Rough figures, taken from calculations and perturbed at random

BAs (space group F-43m), Fe migration by the vacancy mechanism, zinc-blende, on B's site, paired with a vacancy of B, charge -3, unpaired electrons: 1 by approximate HSE (remark: If the spin changes on the way, to 3 unpaired electrons, the barrier in r2SCAN could be as low as 2.51 eV; In HSE06 the form with 3 unpaired electrons is 0.38 eV lower, and its own barrier is 2.86 eV; In r2SCAN, in the smaller cell, this record's own spin lies at only 2.30 eV at the highest saddle of the path with 3 unpaired electrons) => three-dimensional migration energy 2.88 eV
rutile germanium(IV) oxide, vacancy-mediated titanium diffusion on the germanium sublattice, charge state -4 by approximate r²SCAN => migration barrier along [0 0 1] 3.37 eV
Si (space group Fd-3m), B migration by the interstitial mechanism, diamond-cubic, charge -1 by approximate r²SCAN => three-dimensional migration energy 0.6 eV
BN (space group P63/mmc), vanadium migration by the interstitial mechanism, hexagonal, charge +2, unpaired electrons: 3 by approximate r²SCAN => barrier to migration along the (0 0 1) plane 1.92 eV